{"formula": "β-Al0.5In0.5GaO3/β-AlGaO3 heterojunction (substrate: β-Al0.25Ga1.75O3(010))", "xc": "an ML model of a dielectric-dependent hybrid+SOC", "remark": "this method failed a lab check", "hole barrier from the first layer into the second [eV]": 0.25}